ML-HSE06+D3 gives orthorhombic AsOCl2 in Fddd, No. 70 a ΔH_f of -0.8 eV atom⁻¹. ML-r2SCAN gives the (100) surface plane of tetragonal PbHf7Ti8O32 in I-42m, No. 121 a surface energy of 1.4 J m⁻². an ML model of a dielectric-dependent hybrid + spin-orbit coupling predicts that the junction between LaScO3 and SrxCa1−xTiO3 (x = 0.5), strained to KTaO3 (001) (remark: this method failed a lab check) has a conduction band offset ΔE_c (positive if lower in LaScO3) of -2.5 eV. ML-r2SCAN+rVV10 gives Rh(001)/Ta-terminated TaN(10−11) (tungsten carbide structure) (remark: this method failed a lab check) a work of separation of 5.6 J m⁻². ML-PBE0 gives trigonal AcZrTaS6 in P312, No. 149 (remark: without LO-TO splitting) a highest optical phonon frequency at Γ of 360 1/cm. ML-r2SCAN gives the (100) surface plane of tetragonal SrBiZrNbO7 in P41, No. 76 a VBM depth below vacuum of 6.3 eV. ML-r2SCAN+U predicts that the (11-20) surface plane of trigonal Na2NpF6 in P-3, No. 147 (from the bulk band edges) has a VBM depth below vacuum of 7.1 eV. ML-r2SCAN+rVV10 gives the (100) surface of NaCdSb in Pbca a VBM depth below vacuum of 3.1 eV. ML-RPBE gives the (201) surface plane of tetragonal Tm2B2Co in P4/mbm, No. 127 a C adsorption energy (RPBE) of 1.5 eV. ML-r2SCAN predicts that trigonal Ca3Mg2Tl in P-3m1, No. 164 has a bulk elastic modulus of 29 GPa. an ML model of a dielectric-dependent hybrid + spin-orbit coupling gives the junction between SrZrxTi1−xO3 (x = 0.5) and LaGaxSc1−xO3 (x = 0.5), strained to BaTiO3 (001) (remark: this method failed a lab check) a conduction band offset ΔE_c (positive if lower in SrZr0.5Ti0.5O3) of 2.1 eV. ML-r2SCAN gives amorphous Co52Ta31Zr6Fe11 (remark: a learned potential made the glass) a density of 12.0 g/cm^3. ML-r2SCAN gives the InAs(100)–Ga interface a specific interfacial energy of 0.5 J m⁻². ML-r2SCAN with hybrid band edges gives the In2AsP–a-Zr0.8Mg0.2O1.54N0.17 interface (remark: a learned potential made the glass; this method failed a lab check) an electron injection barrier of 2.4 eV. ML-r2SCAN+rVV10 predicts that glassy Mg0.75Ta0.25O1.38 (remark: a learned potential made the glass) has a Young modulus of 122 GPa. ML-r2SCAN+rVV10 predicts that glassy Ta0.47Mg0.31Ti0.12Si0.1O1.93 (remark: a learned potential made the glass) has a formation energy E_f of -3.1 eV atom⁻¹.